Please note that all values here are machine-learned estimates of the indicated method's results, not actual calculations or measurements. Some random noise has been added.

Result for one Al atom in place of a host Si atom at the buried interface of a-SiO1.22N0.52-covered Si (001) (remark: an idealized interface; a learned potential made the glass), ML-r²SCAN level, interfacial segregation energy: -1.3 eV.
With ML-HSE06, the Eb (positive means attraction) for neutral pair from neutral constituents for interstitial Ag next to interstitial Li in zinc-blende GaAs (F-43m) is 0.77 eV.
In this work, the sequential binding energy (energy with which the preformed neutral cluster holds one further neutral interstitial) for the complex formed when a single B interstitial joins a vacancy whose nearest neighbours include four Se in Ge at the ML-HSE06 level is 1.82 eV.
The relaxed adhesion energy (work per area to split the interface, minimized over which surface keeps the impurity) obtained with ML-r²SCAN+rVV10 for Ag (111) bonded to HfO2 (111) (baddeleyite structure) with a sheet density of 1.0e15 F atoms per cm² in between (remark: this method failed a lab check: a work of adhesion's change between two substrates) is 1.95 J/m^2.
The ML-HSE06 number for the E_b for neutral defects (isolated defects minus complex) of a Sb–Pt defect pair (Sb(Ge)–Pt(Ge)) in Ge is 1.26 eV.
ML-r²SCAN+rVV10 predicts the relaxed separation energy per unit area for a layer of Pb (111) on a substrate of Al-ended Ti2AlC (0001) (211 MAX type) with 2.8e14 atoms/cm² of P sandwiched between them (remark: this method has passed no lab check, and failed one on pairs that react) to be 0.85 J/m^2.
Modelling one Al atom in an interstitial position added to the Si2V cluster in Ge with ML-HSE06, one finds that the interstitial trapping energy (energy before capture minus energy after, neutral charge states throughout) is about 5.9 eV.
In ML-r²SCAN, the relaxed separation work associated with a layer of CuPd (110) on a substrate of YVO4 (100) (zircon type) with S at a coverage of 1/4 ML sandwiched between them (remark: not checked against measurements) is 0.08 J/m^2.
System: interstitial F sitting between the RhSi (FeSi type) film and the Si (001) surface (remark: an idealized interface); functional: ML-r²SCAN; interfacial segregation energy (energy at the preferred interface site, taking the semiconductor interior as zero): -1.6 eV.
The ML-HSE06 E_bind for neutral pair from neutral constituents (positive means attraction) for the W_Hf–Sr_Zr pair in ordered Hf₀.₅Zr₀.₅O₂ (Pc, atomically ordered alloy) is 1.8 eV.
With ML-HSE06, the total association energy (energy released when the vacancy and all dopants come together, all species neutral) for the SnSe2V complex in Si is 6.0 eV.
The entry for the Cu (111)/Ta-ended Ta2N (0001) (ε-Fe2N type) interface with 5.5e14 Mn atoms per square centimetre (remark: not checked against measurements) records the ML-r²SCAN impurity-modified work of separation as 2.92 J/m^2.
Evaluating the binding energy (positive if they attract) (between neutral defects) for the Naᵢ-Nᵢ associate in zinc blende BN with ML-HSE06 gives 4.51 eV.
Turning to the Ta-Zn pair (Ta_i–Zn_i) in c-boron nitride, the ML-HSE06 binding energy of the complex (energy released on pairing) for neutral pair from neutral constituents amounts to about 1.8 eV.
Next is the Bi (0001)/NiSi (210) (MnP type) stack with S at an areal density of 8.6 nm^-2 between the layers (remark: not checked against measurements), where ML-r²SCAN puts the relaxed work of separation at about 0.1 J/m^2.
Note that the ML-r²SCAN+rVV10 relaxed work of separation for the Pd (001)/MgO (110) (rock salt type) stack with 9.4 H atoms per square nanometre between the layers (remark: this method failed a lab check: a work of adhesion's change between two substrates) is 1.7 J/m^2.
Based on ML-HSE06, the Eb (> 0 is attractive) for neutral pair from neutral constituents for an interstitial Pt atom neighboring a Bi atom occupying a Zr lattice site in monoclinic zirconium dioxide (No. 14) is estimated at 1.7 eV.
